Machine-learning estimates, not calculations

Calculations on orthorhombic PdGe(111)/orthorhombic Ti3B4(001) with ML-r2SCAN+rVV10 yield a work of separation of 3.26 J/m².